Surrogate-model predictions for real and hypothetical materials:

crystal & symmetry & system & theory & remark & result \\
\hline
MnAs on top of β-Ga2O3(001) & - & - & ML-r2SCAN & - & interfacial energy per unit area (γ_int) 2.29 J/m^2 \\
AgLaSe2 & I-42d & Ag migration by the vacancy mechanism, charge: 1, path: the easiest & ML-HSE06 on a learned potential's paths & - & migration energy 0.37 eV \\
(10-11) LuAl3Ga2 surface & P6/mmm & - & ML-PBEsol & - & workfunction 4.15 eV \\
Ti2H3 & R-3c & (01-18) surface & ML-r2SCAN & - & workfunction 3.56 eV \\
Mn2Pt9Al & P4/mmm & - & ML-r2SCAN & - & predicted electronic band gap 0.00 eV \\
K(110) bonded to ZnF2(110) & - & - & ML-r2SCAN+rVV10 & this method failed a lab check & work of separation 0.97 J/m^2 \\
(100) Cu3In surface & Pmmn & - & ML-r2SCAN+rVV10 & - & workfunction 4.73 eV \\
Ba2BiCoO5 & P21 & - & ML-r2SCAN+U & - & E_form -2.08 eV atom⁻¹ \\
Sr3PCl3 & Pm-3m & - & ML-HSE06 & - & predicted electronic band gap 2.38 eV \\
Sr2In3Al & P3m1 & - & ML-r2SCAN & - & predicted electronic band gap 0.00 eV \\
B6WO12 & R-3 & neutral Va(B), B-rich & ML-r2SCAN & - & formation energy E_f 8.68 eV \\
ScInFeBi6S13 & P-1 & - & ML-HSE06 & - & electronic contribution to the dielectric constant 9.1 \\
(10-11) HfMnZn2 surface & P-3m1 & - & ML-r2SCAN & - & workfunction 3.91 eV \\
film of CoGa(110) on TeO2(110) & - & - & ML-r2SCAN+rVV10 with HSE06 band edges & this method failed a lab check & Schottky barrier height for electrons 2.16 eV \\
TcIn2C2 & P-6m2 & - & ML-r2SCAN & - & G 59 GPa \\
Zr0.6Zn0.4Te1.6 on GaN & - & - & ML-r2SCAN with hybrid band edges & a learned potential made the glass; this method failed a lab check & electron injection barrier 0.88 eV \\